About these data: all values are estimated by a machine-learned model of the named method and are neither calculated nor measured. Some random noise has been added.

Estimated binding energy E_b for neutral pair from neutral constituents (energy cost of separating the pair) for a S–H defect pair (S_i–H_Si) in zinc-blende GeSi (ordered alloy structure) (surrogate HSE06 hybrid DFT): 2.80 eV.
For a system consisting of one O atom in place of a host Se atom and an adsorbed Mn atom side by side in single-layer WSe2 (remark: all defects neutral), the surrogate HSE06 hybrid DFT defect-defect binding energy is about 1.6 eV.
The work of separation for the CuPd(110)/PtCoO2(01-12) boundary decorated with 5.8 atoms/nm² of H (remark: this method has passed no lab check, and failed one on pairs that react), according to surrogate r2SCAN+rVV10, is about 1.79 J m⁻².
The surrogate r2SCAN meta-GGA prediction for the segregation energy (best interface site versus semiconductor bulk, negative values favour pile-up) of B at a site normally held by Si located at the SiGe(100)/Ni2Si boundary (remark: an idealized interface) is about -0.9 eV.
For the work of separation after relaxation of TiN(001) coated with Pd(111), with 7.8e14 atoms/cm² of Cl at the boundary (remark: this method has passed no lab check, and failed one on pairs that react), surrogate r2SCAN+rVV10 yields 0.88 J m⁻².
Surrogate r2SCAN meta-GGA work of adhesion (energy per area to part the interface into relaxed surfaces, leaving the impurity where the energy is lower) for Ca(001) deposited over 12.7 atoms/nm² of Mn on ScB2(10-11) (remark: not checked against measurements): 2.6 J m⁻².
